Properties predicted by machine learning for known or invented materials (not simulated directly).

According to ML-r²SCAN, amorphous Fe75B22P3 (remark: a learned potential made the glass) has a mass density (ρ) of 7.2 g cm⁻³.
According to ML-r²SCAN, orthorhombic ThMg3PdPt2Au9 [Pmma, #51] has a G of 39 GPa.
At the ML-r2SCAN+rVV10 level, Ba3AlRhO6 [R-3c] shows a B0 of 125 GPa.
According to ML-r2SCAN, quasi-harmonic to first order, Lu2BeSiO6 [P3] has an average linear CTE at room temperature (r2SCAN) of 6 ppm/°C.
At the ML-r²SCAN level, the neutral silicon vacancy (VSi) in trigonal Zn3Si32IrPd21Rh7 [P-3m1, #164] (Si-rich chemical potentials) shows an E_form of 0.0 eV.
At the ML-r²SCAN level, a (10-1)-oriented monoclinic YTa2O5N surface [P2_1, #4] (from the bulk band edges) shows an IP of 6.5 eV.
At the ML-HSE06 with spin–orbit coupling level, In0.625Al0.375P/In0.125Ga0.875As on Ge(110) (remark: this method failed a lab check) shows a VBM of In0.625Al0.375P relative to In0.125Ga0.875As of -0.7 eV.
According to an ML model of a dielectric-dependent hybrid with spin–orbit coupling, BiScO3/Sr0.5Pb0.5Hf0.5Ti0.5O3 on BaSn0.25Ti0.75O3(001) (remark: this method failed a lab check) has a CBM of Sr0.5Pb0.5Hf0.5Ti0.5O3 relative to BiScO3 of 0.0 eV.
At the ML-r2SCAN+rVV10 level, amorphous Si0.89Lu0.11O1.076N0.579 (remark: a learned potential made the glass) shows a tensile modulus of 123 GPa.
At the ML-r²SCAN level, a (001)-oriented monoclinic La3Pt4As2 surface [C2/m, #12] shows an electron work function of 3.4 eV.
According to ML-HSE06, a (010)-oriented orthorhombic K2Zn3S4 surface [Ibam, #72] (from the bulk band edges) has an IP of 5.8 eV.
According to ML-r2SCAN, quasi-harmonic to first order, Ba14Zn21CrGa7Sn28Rh [Pmm2] has an average linear CTE at room temperature (r2SCAN) of 16 ppm/°C.
At the ML-r2SCAN+rVV10 with HSE06 band edges level, GaSb(110) with a Na(110) overlayer (remark: this method failed a lab check) shows an Ec − EF at the interface of 0.4 eV.
At the ML-r²SCAN level, tetragonal Ca3Al2ZnGa3Au6 [P-4m2, #115] shows a B0 of 84 GPa.
At the ML-r2SCAN+rVV10 level, K3LiCe2S6 [C2/m] shows an electron effective mass m* of 44 m_0.
At the ML-r²SCAN level, a (102)-oriented tetragonal FeGeAl2 surface [I4/mmm, #139] shows an electron work function of 4.3 eV.
At the ML-r2SCAN+rVV10 with HSE06 band edges level, the V(110)/single-layer WSSe (Se side down) junction (remark: this method failed a lab check) shows an Ec − EF at the interface of 1.0 eV.
At the ML-r²SCAN level, PdTi4S8 [C2/m] shows a G of 35 GPa.
According to ML-r2SCAN+rVV10 with HSE06 band edges, F-43m CuI(100) on Pnma Na2S5(001), fit 3 has a VBM of CuI relative to Na2S5 of 1.2 eV.
At the ML-r²SCAN level, a (110)-oriented cubic ZrVMn2 surface [Fm-3m, #225] shows an electron work function of 4.1 eV.
According to ML-HSE06+D3, AgScP2Se6 [I41md] has a predicted band gap Eg of 2.3 eV.
According to ML-r2SCAN+rVV10, the (001) surface of Sr3Zn6Sn2S6O23 [I4/mmm] has an IP of 5.6 eV.
At the ML-r²SCAN level, Ta4Rh [I4/m] (remark: without LO-TO splitting) shows a highest-frequency Γ mode without LO–TO splitting of 200 cm-1.
According to ML-r²SCAN, YAg2Zn [Fm-3m] has a B0 of 84 GPa.
At the ML-HSE06 with spin–orbit coupling level, the junction between HgCdS (Hg content 56.25%) and InGaAs (In content 43.75%), coherently strained to (001)-oriented InP (remark: this method failed a lab check) shows a VBM of Hg0.5625Cd0.4375S relative to In0.4375Ga0.5625As of -0.8 eV.
At the ML-r²SCAN level, a (105)-oriented tetragonal Ba2CrTiO6 surface [I4/mmm, #139] shows an IP of 4.7 eV.
According to ML-r2SCAN with HSE06 band edges, ZnO(000-1) with a Mo2C overlayer (remark: this method failed a lab check) has an Ec − EF at the interface of 0.2 eV.
At the ML-HSE06 level, RuIn7Cu16 [P1] shows a predicted band gap Eg of 0.0 eV.
According to ML-r2SCAN+rVV10, a (001)-oriented monoclinic ZnIn2SeS3 surface [P2/m, #10] has an IP of 6.7 eV.
According to ML-r2SCAN+U, Mn2FeSbO6 [R3] (remark: without LO-TO splitting) has a highest-frequency Γ mode without LO–TO splitting of 672 cm-1.
According to ML-r2SCAN+rVV10, amorphous Bi0.95Al0.03Si0.02O0.739N0.514 (remark: a learned potential made the glass) has a mass density (ρ) of 7.9 g cm⁻³.
According to ML-HSE06, orthorhombic Zn2SnO4 [Pnma, #62] has an ε∞ of 3.4.